These calculated values have been blurred a little, so none is exact.

Within the approximate hybrid DFT (HSE06) approximation, the pair binding energy (isolated defects minus complex) for neutral defects for a silicon-for-gallium substitution neighboring a boron-for-gallium substitution in ZB GaAs takes the value about 0.0 eV.
Based on approximate hybrid DFT (HSE06), the pair binding energy (isolated defects minus complex) for neutral defects for arsenic at a substitutional site neighboring aluminum at a substitutional site in diamond cubic Si is estimated at 2.0 eV.
Estimated pair binding energy (isolated defects minus complex) for neutral defects for a zirconium-for-scandium substitution neighboring a silicon-for-scandium substitution in cubic Sc₂O₃ (Ia3̄, no. 206) (approximate hybrid DFT (HSE06)): about 0.55 eV.
With approximate hybrid DFT (HSE06), the pair binding energy (isolated defects minus complex) for neutral defects for phosphorus on the indium site neighboring a beryllium-for-indium substitution in zinc-blende InP (F4̄3m, no. 216) is 1.62 eV.
Our approximate hybrid DFT (HSE06) estimate of the pair binding energy (isolated defects minus complex) for neutral defects for a lithium-for-gallium substitution neighboring an aluminum-for-gallium substitution in β-Ga₂O₃ is 0.4 eV.
We consider N on Si's site next to Te on Si's site in diamond cubic Si (Fd-3m), for which the approximate hybrid DFT (HSE06) pair binding energy (isolated defects minus complex) for neutral defects is 2.70 eV.
Entry for a vacancy on the titanium sublattice neighboring a vacancy on the oxygen sublattice in tetragonal SrTiO₃ (remark: sensitive to the host's soft mode; the perfect host can distort, which the reference lacks; the host may rearrange around v_O–v_Ti(0); the host may rearrange around v_Ti(0); v_Ti can rearrange into a lower defect): approximate hybrid DFT (HSE06) pair binding energy (isolated defects minus complex) for neutral defects = 5.10 eV.
Approximate hybrid DFT (HSE06) | a niobium-for-titanium substitution neighboring a lanthanum-for-strontium substitution in tetragonal SrTiO₃ (I4/mcm, no. 140) (remark: sensitive to the host's soft mode; the perfect host can distort, which the reference lacks) | pair binding energy (isolated defects minus complex) for neutral defects | -1.02 eV
The pair binding energy (isolated defects minus complex) for neutral defects for an oxygen self-interstitial neighboring an oxygen self-interstitial in monoclinic ZrO₂ (P2₁/c, no. 14) (remark: O_i–O_i(0) is lower with its parts further apart), according to approximate hybrid DFT (HSE06), is -0.03 eV.
